| Formula | Theory | Remark | Electron barrier [eV] |
|---|---|---|---|
| monolayer GaTe on a CuZn(110) electrode | ML-r²SCAN+rVV10 with HSE06 band edges | this method failed a lab check | 0.58 |
| monolayer BiOBr on PdTe2 | ML-r²SCAN+rVV10 with HSE06 band edges | this method failed a lab check | -0.07 |
| monolayer WSSe (S side down) on an Y(0001) electrode | ML-r²SCAN+rVV10 with HSE06 band edges | this method failed a lab check | 0.61 |
| monolayer GaTe on Pd(100) | ML-r²SCAN+rVV10 with HSE06 band edges | this method failed a lab check | 0.98 |
| monolayer SnS on a Ga(010) electrode | ML-r²SCAN+rVV10 with HSE06 band edges | this method failed a lab check | 0.89 |
| monolayer phosphorene on a Co(0001) electrode | ML-r²SCAN+rVV10 with HSE06 band edges | this method failed a lab check | 0.57 |
| monolayer GaTe on a Re(101̄0) electrode | ML-r²SCAN+rVV10 with HSE06 band edges | this method failed a lab check | 0.86 |
| monolayer MoSSe (S side down) on an Al(100) electrode | ML-r²SCAN+rVV10 with HSE06 band edges | this method failed a lab check | 0.39 |
| monolayer phosphorene on an As(011̄2) electrode | ML-r²SCAN+rVV10 with HSE06 band edges | this method failed a lab check | 0.61 |
| monolayer α-In2Se3 (tetrahedral In down) on IrO2(110) | ML-r²SCAN+rVV10 with HSE06 band edges | this method failed a lab check | 0.74 |
| monolayer MoSSe (Se side down) on a TiC(100) electrode | ML-r²SCAN+rVV10 with HSE06 band edges | this method failed a lab check | 0.93 |
| monolayer BiOCl on a Cu₃Au(111) electrode | ML-r²SCAN+rVV10 with HSE06 band edges | this method failed a lab check | -0.17 |
| monolayer PbI₂ on a TiS₂ electrode | ML-r²SCAN+rVV10 with HSE06 band edges | this method failed a lab check | 1.69 |
| monolayer InSe on Rh(100) | ML-r²SCAN+rVV10 with HSE06 band edges | this method failed a lab check | 0.70 |
| monolayer Bi₂Te₃ on a Ru(101̄1) electrode | ML-r²SCAN+rVV10 with HSE06 band edges | this method failed a lab check | -0.60 |
| monolayer MoSSe (Se side down) on As(0001) | ML-r²SCAN+rVV10 with HSE06 band edges | this method failed a lab check | 0.66 |
| monolayer ZrNCl on an Ir(100) electrode | ML-r²SCAN+rVV10 with HSE06 band edges | this method failed a lab check | 0.47 |
| monolayer SnO on Rh(110) | ML-r²SCAN+rVV10 with HSE06 band edges | this method failed a lab check | 2.12 |
| monolayer HfSe2 on In(101) | ML-r²SCAN+rVV10 with HSE06 band edges | this method failed a lab check | 0.18 |
| monolayer MoSi2N4 on MoSi2(110) | ML-r²SCAN+rVV10 with HSE06 band edges | this method failed a lab check | 0.24 |
| monolayer Bi₂Se₃ on a ZrSiS electrode | ML-r²SCAN+rVV10 with HSE06 band edges | this method failed a lab check | -0.51 |
| monolayer ZrS₂ on a Mg(101̄0) electrode | ML-r²SCAN+rVV10 with HSE06 band edges | this method failed a lab check | 0.33 |
| monolayer MoTe₂ on a CoSi₂(111) electrode | ML-r²SCAN+rVV10 with HSE06 band edges | this method failed a lab check | 1.08 |
| monolayer phosphorene on a Ga(010) electrode | ML-r²SCAN+rVV10 with HSE06 band edges | this method failed a lab check | 0.56 |
| monolayer α-In2Se3 (tetrahedral In down) on VS2 | ML-r²SCAN+rVV10 with HSE06 band edges | this method failed a lab check | 1.28 |
| monolayer WSi2N4 on Ru(10-10) | ML-r²SCAN+rVV10 with HSE06 band edges | this method failed a lab check | 0.64 |
| monolayer MoSe₂ on a TaC(100) electrode | ML-r²SCAN+rVV10 with HSE06 band edges | this method failed a lab check | 0.30 |
| monolayer ZrSe2 on PdBi2 | ML-r²SCAN+rVV10 with HSE06 band edges | this method failed a lab check | 0.22 |
| monolayer BiOBr on a Ta₂Se electrode | ML-r²SCAN+rVV10 with HSE06 band edges | this method failed a lab check | -0.41 |
| monolayer WS₂ on an Ag(111) electrode | ML-r²SCAN+rVV10 with HSE06 band edges | this method failed a lab check | 0.42 |
| monolayer InSe on a W(100) electrode | ML-r²SCAN+rVV10 with HSE06 band edges | this method failed a lab check | 1.06 |
| monolayer phosphorene on a Re(0001) electrode | ML-r²SCAN+rVV10 with HSE06 band edges | this method failed a lab check | 0.54 |